The following values are all machine-learning estimates of the named functional's results, rather than calculations or measurements. Some random noise has been added.

This section concerns the C-Ta pair (C_i–Ta_i) in zinc blende ZnS, whose binding energy (neutral defects, energy cost of separating the pair) in ML-HSE06 is 4.4 eV.
The ML-HSE06 value of the complex binding energy for neutral defects (energy released on pairing) for a vacancy of In next to Te on As's site in CuAu-I ordered InGaAs2 (P-4m2, an ordered alloy) is about 1.1 eV.
For a system consisting of the Mo<sub>i</sub>–Cl<sub>S</sub> complex in 2H-molybdenum(IV) sulfide, the ML-HSE06 binding energy E<sub>b</sub> (isolated defects minus complex) for neutral pair from neutral constituents is about 0.15 eV.
Going by ML-HSE06, the pairing energy (neutral defects, > 0 is attractive) for carbon substituting for indium paired with bismuth substituting for oxygen in bixbyite indium oxide (Ia3̄) should be 2.9 eV.
For a substitutional Se impurity at the O site complexed with a substitutional Nb impurity at the Sn site (Se_O–Nb_Sn) in cassiterite (tin dioxide), the ML-HSE06 binding energy (positive if they attract) (between neutral defects) is -0.2 eV.
The ML-HSE06 prediction for the pair binding energy of the nearest-neighbour configuration of arsenic on the Te sublattice and the tantalum adatom in single-layer MoTe2 (remark: all defects neutral) is about 0.4 eV.
